| Formula | Method | Remark | Modulus of elasticity in tension [GPa] |
|---|---|---|---|
| amorphous Ti₀.₆₆Hf₀.₃₄O₂ | ML-r2SCAN+rVV10 | a learned potential made the glass | 132 |
| amorphous B₂O₃/SrO-doped SiO₂ (17 mol% B₂O₃ and 7 mol% SrO) | ML-r2SCAN+rVV10 | a learned potential made the glass | 50 |
| amorphous C78N10Si12 at 2.672 g/cm³ | ML-r2SCAN+rVV10 | a learned potential made the glass | 314 |
| amorphous H₄₀Si₃₀Zr₁₆N₁₄ (mass density 2.007 g cm⁻³) | ML-r2SCAN+rVV10 | a learned potential made the glass | 79 |
| amorphous Ta₉₁B₅As₄ | ML-r²SCAN | a learned potential made the glass; the modulus is about 15% above a fully relaxed glass's | 150 |
| amorphous Ba20Te80 | ML-r2SCAN+rVV10 | a learned potential made the glass | 22 |
| amorphous Bi50N42Ti8 oxide | ML-r2SCAN+rVV10 | a learned potential made the glass | 44 |
| amorphous Ge₄₁S₃₁Si₁₇Ag₁₁ | ML-r2SCAN+rVV10 | a learned potential made the glass | 60 |
| amorphous Zr59Hf23Te11Ti7 oxide | ML-r2SCAN+rVV10 | a learned potential made the glass | 124 |
| amorphous Te₅₅As₂₇Ba₁₈ | ML-r2SCAN+rVV10 | a learned potential made the glass | 22 |
| amorphous ZnO-HfO₂-MgO (20 mol% HfO₂ and 13 mol% MgO, balance ZnO) | ML-r2SCAN+rVV10 | a learned potential made the glass | 104 |
| amorphous Fe₇₁B₂₂Ni₇ | ML-r²SCAN | a learned potential made the glass; the modulus is about 15% above a fully relaxed glass's | 178 |
| amorphous Zr₀.₈₆Al₀.₁₄O₁.₂₄N₀.₄₆ | ML-r2SCAN+rVV10 | a learned potential made the glass | 149 |
| amorphous C96H4 at 2.359 g/cm³ | ML-r2SCAN+rVV10 | a learned potential made the glass | 310 |
| amorphous C43N36La13Au8 at 2.898 g/cm³ | ML-r2SCAN+rVV10 | a learned potential made the glass | 232 |
| amorphous Pb20Si4Te76 | ML-r2SCAN+rVV10 | a learned potential made the glass | 21 |
| amorphous In₂O₃-ZnO-SiO₂ (16.9 mol% ZnO and 13.6 mol% SiO₂, balance In₂O₃) | ML-r2SCAN+rVV10 | a learned potential made the glass | 104 |
| amorphous ZnO/BaO-doped GeO₂ (6 mol% ZnO and 5 mol% BaO) | ML-r2SCAN+rVV10 | a learned potential made the glass | 48 |
| amorphous Sb16Ge4Nb47Se33 | ML-r2SCAN+rVV10 | a learned potential made the glass | 71 |
| amorphous Te₇₅As₁₆S₉ | ML-r2SCAN+rVV10 | a learned potential made the glass | 19 |
| amorphous Sb89Al11 oxide | ML-r2SCAN+rVV10 | a learned potential made the glass | 81 |
| amorphous Si88Mg12 oxide | ML-r2SCAN+rVV10 | a learned potential made the glass | 71 |
| amorphous TeO₂-ZrO₂-Y₂O₃ (42.3 mol% ZrO₂ and 3.1 mol% Y₂O₃, balance TeO₂) | ML-r2SCAN+rVV10 | a learned potential made the glass | 64 |
| amorphous Al69Ti13Hf13La5 oxide | ML-r2SCAN+rVV10 | a learned potential made the glass | 147 |